| Compound | Symmetry | Theory | Interband part of Im ε(ω) at a photon energy of 0.75 eV |
|---|---|---|---|
| La3Pt8Sn | R3m, #160 | ML-r2SCAN meta-GGA | 45.4 |
| Sc5Ga3 | P4/ncc, #130 | ML-r2SCAN meta-GGA | 54 |
| ScInBN | P4/nmm, #129 | ML-r2SCAN meta-GGA | 24.3 |
| Ta2V6Ga2SiF2 | Imma, #74 | ML-r2SCAN meta-GGA | 37.9 |
| Mg2Ga5 | I4/mmm, #139 | ML-r2SCAN meta-GGA | 29.7 |
| BaMg3Ga | I4mm, #107 | ML-r2SCAN meta-GGA | 35.1 |
| W4Pt5Cu | P4/mmm, #123 | ML-r2SCAN meta-GGA | 57 |
| Ni8GaSi2 | Immm, #71 | ML-r2SCAN meta-GGA | 67 |
| MgInSi | I4mm, #107 | ML-r2SCAN meta-GGA | 49.1 |
| La6Zn5Ga | Cmmm, #65 | ML-r2SCAN meta-GGA | 29.2 |
| Ce2ScSe4 | Imma, #74 | ML-r2SCAN+rVV10 | 4.81 |
| NiAg2Zn6 | C2/m, #12 | ML-r2SCAN meta-GGA | 38.9 |